| compound | method | interface energy [J/m²] |
|---|---|---|
| Pt3Ga/ZnO (000-1) interface | ML-r2SCAN | 1.14 |